Surrogate-model predictions for materials that may not exist.

* a-Zr0.6Hf0.4O2 on a Ge substrate: ML-r2SCAN with hybrid band edges (remark: a learned potential made the glass; this method failed a lab check) Ec(Zr0.6Hf0.4O2) - Ec(Ge) 2.3 eV
* a-Si0.8Ge0.2O2 on a Si substrate: ML-r2SCAN with hybrid band edges (remark: a learned potential made the glass; this method failed a lab check) Ec(Si0.8Ge0.2O2) - Ec(Si) 2.5 eV
* amorphous Ta0.9Hf0.1O2.45 on 4H-SiC: ML-r2SCAN with hybrid band edges (remark: a learned potential made the glass; this method failed a lab check) Ec(Ta0.9Hf0.1O2.45) - Ec(4H-SiC) 0.4 eV
* a-N2Hf2O7 on a ML MoSe2 substrate: ML-r2SCAN with hybrid band edges (remark: a learned potential made the glass; this method failed a lab check) Ec(N2Hf2O7) - Ec(MoSe2) 1.0 eV
* a-Hf0.8Sc0.2O1.9 on a ML MoTe2 substrate: ML-r2SCAN with hybrid band edges (remark: a learned potential made the glass; this method failed a lab check) Ec(Hf0.8Sc0.2O1.9) - Ec(MoTe2) 1.9 eV
* amorphous Zr0.7Hf0.3O1.71N0.19 on AlGaAs2: ML-r2SCAN with hybrid band edges (remark: a learned potential made the glass; this method failed a lab check) Ec(Zr0.7Hf0.3O1.71N0.19) - Ec(AlGaAs2) 0.7 eV
* amorphous Si1O1.22P0.52 on 4H-SiC: ML-r2SCAN with hybrid band edges (remark: a learned potential made the glass; this method failed a lab check) Ec(Si1O1.22P0.52) - Ec(4H-SiC) 2.5 eV
* a-YNbO4 on a Ga2AsP substrate: ML-r2SCAN with hybrid band edges (remark: a learned potential made the glass; this method failed a lab check) Ec(YNbO4) - Ec(Ga2AsP) 0.7 eV
* a-AlGaO3 on a GaSb substrate: ML-r2SCAN with hybrid band edges (remark: a learned potential made the glass; this method failed a lab check) Ec(AlGaO3) - Ec(GaSb) 1.0 eV
* a-TaO1.82N0.45 on a 3C-SiC substrate: ML-r2SCAN with hybrid band edges (remark: a learned potential made the glass; this method failed a lab check) Ec(Ta1O1.82N0.45) - Ec(3C-SiC) 0.9 eV
* a-Zr0.8Nd0.2O1.9 on a Si substrate: ML-r2SCAN with hybrid band edges (remark: a learned potential made the glass; this method failed a lab check; 4f levels left out) Ec(Zr0.8Nd0.2O1.9) - Ec(Si) 1.3 eV
* amorphous Be0.8Tm0.2O1.1 on 4H-SiC: ML-r2SCAN with hybrid band edges (remark: a learned potential made the glass; this method failed a lab check; 4f levels left out) Ec(Be0.8Tm0.2O1.1) - Ec(4H-SiC) 1.5 eV
* a-Tm0.8Si0.2O1.6 on an InP substrate: ML-r2SCAN with hybrid band edges (remark: a learned potential made the glass; this method failed a lab check; 4f levels left out) Ec(Tm0.8Si0.2O1.6) - Ec(InP) 2.8 eV
* a-Be0.7Zr0.3O1.3 on a 4H-SiC substrate: ML-r2SCAN with hybrid band edges (remark: a learned potential made the glass; this method failed a lab check) Ec(Be0.7Zr0.3O1.3) - Ec(4H-SiC) 1.1 eV
* a-Al0.9Hf0.1O1.33N0.15 on a Si substrate: ML-r2SCAN with hybrid band edges (remark: a learned potential made the glass; this method failed a lab check) Ec(Al0.9Hf0.1O1.33N0.15) - Ec(Si) 1.5 eV
* a-Lu0.6Ti0.4O1.7 on a GaN substrate: ML-r2SCAN with hybrid band edges (remark: a learned potential made the glass; this method failed a lab check) Ec(Lu0.6Ti0.4O1.7) - Ec(GaN) 1.2 eV